{"compound": "monoclinic As3 H4 O12 Tl3", "space_group": "#5", "method": "ML-r²SCAN+rVV10", "compression modulus [GPa]": 32.5}
{"compound": "trigonal As4 Pt1 Te8 Ti8", "space_group": "#156", "system": "(0001) slab", "method": "ML-r²SCAN", "specific surface energy [J/m^2]": 0.09}
{"compound": "amorphous SiO₂/HfO₂ with a dipole layer of Ga oxide (10.9×10¹⁴ cations/cm²)", "method": "ML-r²SCAN", "remark": "a learned potential made the glass; this method failed a lab check; the HfO2 is largely crystalline", "Vth shift [V]": 0.134}
{"compound": "tetragonal Pt1 Rh1 Sb1", "space_group": "#129", "method": "ML-r²SCAN", "predicted energy band gap [eV]": 0.00}
{"compound": "BeSnAsP", "space_group": "Cc", "method": "ML-r²SCAN", "predicted energy band gap [eV]": 1.01}
{"compound": "Ti17S20", "space_group": "R3m", "method": "ML-r²SCAN", "shear modulus μ [GPa]": 77}
{"compound": "InTi6N4", "space_group": "Immm", "system": "(031) surface", "method": "ML-GGA-PBEsol", "specific surface energy [J/m^2]": 1.85}
{"compound": "tetragonal Ba2 Cu4 Ge1 Sb3", "space_group": "#115", "method": "ML-r²SCAN+rVV10", "formation enthalpy [eV/atom]": -0.51}
{"compound": "amorphous C99Ca1 oxynitride with 52% N", "method": "ML-r²SCAN+rVV10", "remark": "a learned potential made the glass", "mass per unit volume [g cm⁻³]": 3.28}
{"compound": "orthorhombic Be1 Ni1 Si1", "space_group": "#64", "system": "Si and Ni on each other's sites, charge: 0", "method": "ML-r²SCAN", "formation energy of a pair of neighbouring anti-site defects [eV]": 2.11}
{"compound": "hexagonal Al9 Ni1 Sr1", "space_group": "#194", "system": "(101̄4) slab", "method": "an ML model of the study of adsorption in HSE06 (starting from r²SCAN's structures)", "energy of hydrogen adsorption with the Heyd–Scuseria–Ernzerhof (HSE06) functional [eV]": -0.37}
{"compound": "UCu2SbS4", "space_group": "Pmn21", "system": "(001) surface", "method": "ML-r²SCAN+rVV10", "specific surface energy [J/m^2]": 0.46}
{"compound": "trigonal La2 O3", "space_group": "#164", "system": "Cᵢ center", "method": "an ML model of the study of a defect (r²SCAN, against HSE06's band edges)", "remark": "further charges may be stable", "defect formation energy E_f (EF at midgap, most favorable chemical potentials) [eV]": 3.88}
{"compound": "tetragonal Mg9 Pd2 Sr1", "space_group": "#141", "system": "(001) slab", "method": "ML-RPBE", "DFT (RPBE) adsorption energy for N* [eV]": -0.70}
{"compound": "BaMg2S3", "space_group": "Immm", "system": "(103) surface, from the bulk band edges", "method": "ML-HSE06", "valence band maximum below the vacuum level [eV]": 5.33}
{"compound": "P21/m PbTi3O7(100) on F-43m AlAs(110), fit 3", "method": "ML-r²SCAN+rVV10", "remark": "this method failed a lab check", "work per unit area to separate the interface into two free surfaces [J/m^2]": 0.87}
{"compound": "trigonal Ir1 Sb1 Te4", "space_group": "#164", "method": "ML-r²SCAN+rVV10", "compression modulus [GPa]": 40.6}
{"compound": "amorphous Sr₀.₉Hf₀.₁O₁.₁ in contact with ML WSe₂", "method": "ML-r²SCAN with hybrid band edges", "remark": "a learned potential made the glass; this method failed a lab check", "conduction band offset (Sr₀.₉Hf₀.₁O₁.₁ relative to WSe₂) [eV]": 2.59}
{"compound": "Y2TiP3", "space_group": "C2/m", "method": "ML-r²SCAN+rVV10", "compression modulus [GPa]": 106}
{"compound": "Ac3La3CrSn2S14", "space_group": "P1", "method": "ML-HSE06", "predicted energy band gap [eV]": 1.89}
{"compound": "orthorhombic Hf2 O12 Sn1 Ti3", "space_group": "#35", "system": "(001) slab, from the bulk band edges", "method": "ML-HSE06", "valence band maximum below the vacuum level [eV]": 7.71}
{"compound": "amorphous Zn51Si49 oxide", "method": "ML-r²SCAN+rVV10", "remark": "a learned potential made the glass", "per-atom formation energy [eV/atom]": -2.39}
{"compound": "monolayer SnSe on Al(111)", "method": "ML-r²SCAN+rVV10 with HSE06 band edges", "remark": "this method failed a lab check", "Schottky barrier to the conduction band [eV]": 0.62}
{"compound": "Hg2MgGa2Sn6I14Br2Cl8", "space_group": "P-1", "method": "ML-HSE06+D3", "predicted energy band gap [eV]": 2.65}